Rough figures, taken from calculations and perturbed at random

## w-aluminum nitride, substitutional Si on the Al site paired with substitutional Hf on the Al site (SiAl–HfAl)
approximate HSE results
association energy (positive = bound) for Hf_Al⁻¹ + Si_Al⁺¹ -> (Hf_Al-Si_Al)⁰: 0.63 eV